Estimated by a model fitted to DFT

{"formula": "Pt(110) [Fm-3m]/AlAsO₄(01-12) [P3₁21]", "xc": "ML-r2SCAN+rVV10", "remark": "this method failed a lab check: work of separation", "interfacial work of separation [J/m²]": 1.56}
{"formula": "LiPd(0001) [P-6m2]/Li(110) [Im-3m]", "xc": "ML-r2SCAN+rVV10", "interfacial work of separation [J/m²]": 2.51}